Machine-learning estimates, not calculations

1. HfSe2(0001) deposited on Rb2Se(111): ML-estimated r2SCAN+rVV10 work per unit area to separate the interface into two free surfaces 0.25 J/m²
2. Ni3Sn4(20-1) deposited on TiS2(0001): ML-estimated r2SCAN+rVV10 (remark: this method failed a lab check: work of separation) work per unit area to separate the interface into two free surfaces 0.97 J/m²
3. Ag(100) deposited on AlInP2(100) [zincblende (110)]: ML-estimated r2SCAN+rVV10 (remark: this method failed a lab check: work of separation) work per unit area to separate the interface into two free surfaces 1.25 J/m²
4. ScB2(11-20) deposited on Bi2O2Te(112): ML-estimated r2SCAN+rVV10 (remark: this method failed a lab check: work of separation) work per unit area to separate the interface into two free surfaces 1.82 J/m²
5. ZnPdF6(0001) deposited on Se(10-10): ML-estimated r2SCAN+rVV10 work per unit area to separate the interface into two free surfaces 0.52 J/m²
6. ZrC(100) deposited on Co2Si(001): ML-estimated r2SCAN+rVV10 work per unit area to separate the interface into two free surfaces 2.84 J/m²
7. Yb(100) deposited on ZrMo2(111): ML-estimated r2SCAN+rVV10 work per unit area to separate the interface into two free surfaces 2.52 J/m²
8. ZnF2(110) deposited on BeS(110): ML-estimated r2SCAN+rVV10 work per unit area to separate the interface into two free surfaces 1.15 J/m²
9. WC(10-11) deposited on LaOS(110): ML-estimated r2SCAN+rVV10 (remark: this method failed a lab check: work of separation) work per unit area to separate the interface into two free surfaces 2.43 J/m²
10. MoC(11-20) deposited on Mo5Si3(110): ML-estimated r2SCAN+rVV10 work per unit area to separate the interface into two free surfaces 4.35 J/m²
11. delafossite-structured PtCoO2(01−12) covered by AgMg(110): ML-estimated r2SCAN+rVV10 (remark: this method has passed no lab check, and failed one on pairs that react) reversible work per unit area to separate the interface into two free surfaces 2.2 J/m²
12. PtS(112) deposited on RbSmS2(11-20): ML-estimated r2SCAN+rVV10 work per unit area to separate the interface into two free surfaces 1.05 J/m²
13. I4/mmm TiGa3(001) on P6/mmm LaGa2(10-12): ML-estimated r2SCAN+rVV10 work per unit area to separate the interface into two free surfaces 2.08 J/m²
14. TmMg(110) deposited on NbAs(103): ML-estimated r2SCAN+rVV10 work per unit area to separate the interface into two free surfaces 2.67 J/m²
15. Sr3V2O8(0001) deposited on GeSb2Te4(0001): ML-estimated r2SCAN+rVV10 work per unit area to separate the interface into two free surfaces 0.31 J/m²
16. NbRh3(110) deposited on Ti2N(111): ML-estimated r2SCAN+rVV10 work per unit area to separate the interface into two free surfaces 5.01 J/m²
17. WSi2(001) deposited on Ir2P(100): ML-estimated r2SCAN+rVV10 work per unit area to separate the interface into two free surfaces 5.56 J/m²
18. YIr2(111) deposited on c-BN(111)A: ML-estimated r2SCAN+rVV10 (remark: this method failed a lab check: work of separation) work per unit area to separate the interface into two free surfaces 3.44 J/m²
19. AgMg(110) on SiC(10−10) (4H structure): ML-estimated r2SCAN+rVV10 (remark: this method failed its lab check) reversible work per unit area to separate the interface into two free surfaces 2.29 J/m²
20. Pbam Y4C5(010) on I4/mmm La2BiO2(101): ML-estimated r2SCAN+rVV10 work per unit area to separate the interface into two free surfaces 1.6 J/m²
21. ZrB2(11-20) deposited on PdSi(011): ML-estimated r2SCAN+rVV10 work per unit area to separate the interface into two free surfaces 3.9 J/m²
22. Pd3B(110) deposited on Ca2Sn(100): ML-estimated r2SCAN+rVV10 (remark: this method failed a lab check: work of separation) work per unit area to separate the interface into two free surfaces 2.27 J/m²
23. CuScO2(10-10) deposited on WS2(0001): ML-estimated r2SCAN+rVV10 work per unit area to separate the interface into two free surfaces 0.29 J/m²
24. P-31m Ta2N(10-10) on Pmc21 AlGaN2(010) [wurtzite (10-10)]: ML-estimated r2SCAN+rVV10 (remark: this method failed a lab check: work of separation) work per unit area to separate the interface into two free surfaces 3.24 J/m²